Neural-network predictions for known or invented materials

According to ML-r2SCAN+rVV10, a (1 1 2) slab of Cl₄Nb in C2/m has a surface energy per unit area of 0.19 J/m^2.

At the ML-r2SCAN level, amorphous Zn55Ge21In19Sb5 oxide (remark: a learned potential made the glass) shows a static relative permittivity εr of 12.8.

According to ML-r2SCAN, Ba₈Bi₆NaO₁₉ in Pmmm has a ΔHf of -2.10 eV per atom.

According to ML-r2SCAN, LuO₁₂Sr₃V₃ in Pm has an electronic dielectric constant of 3.59.